The ML-estimated volume per atom of InNi2Au intermetallic (room temperature) is 14.33 Å³.

The ML-estimated volume per atom of Ba0.25Ca0.75O (room temperature) is 15.34 Å³.

The ML-estimated volume per atom of the gallium germanide GaGe2 (room temperature) is 21.1 Å³.

The ML-estimated volume per atom of the samarium hafnium oxide Sm2Hf2O7 (room temperature) is 13.54 Å³.

The ML-estimated volume per atom of the lithium tantalum manganese oxide LiTaMnO5 (room temperature) is 10.58 Å³.

The ML-estimated volume per atom of F11 O5 Sc7 (room temperature) is 11.39 Å³.

The ML-estimated volume per atom of the cesium neodymium fluoride CsNd2F5 (room temperature) is 19.35 Å³.

The ML-estimated volume per atom of Pb4Ir (room temperature) is 25.8 Å³.